Estimates, from a fitted model

# ML-estimated electron affinity EA [electron-volts]
ZnAg₂C₄O₄N₄ | 2.54
Er₂S₂.₈₅Se₀.₁₅ | 3.73
ZnCdI4 | 3.69
Cu₂.₉Zn₀.₁SbS₄ | 4.87
CsTeCl₃ | 3.39
SrTl2GeSe4 | 4.05
LiZnInS₂Se | 3.86
Cd₂.₉₂In₀.₀₈As₂ (cadmium indium arsenide) | 4.14
Mg₀.₃₁Sn₁.₆₉N₂ (magnesium tin nitride) | 3.89
BaK₄P₂S₈ | 1.80
CsK₂As (cesium potassium arsenide) | 0.90
TeBr₄ (tellurium(IV) bromide) | 3.95
CH₆NGeI₃ | 3.76
Li₄MgC₆S₆N₆ (No. 163) | 2.27
ScBr₃ (scandium(III) bromide) (No. 148) | 3.76